Estimates from a network trained on simulations (not first-principles results).

We ran ML-r2SCAN meta-GGA on ScZr2Cu4Co4 [Immm] and found that its interband part of Im ε(ω) at a photon energy of 0.75 eV is 53. When BiPd [Fm-3m] is calculated with ML-r2SCAN+rVV10, the mass density is 12 g/cm³. When Fe6Si5 [Ibam] is calculated with ML-r2SCAN meta-GGA, the dielectric loss factor ε″ at 633 nm wavelength is 19. When MgCo2Ga2 [P4/mbm] is calculated with ML-r2SCAN meta-GGA, the resistivity–mean free path product along the best axis is 31 ×10⁻¹⁶ Ω m².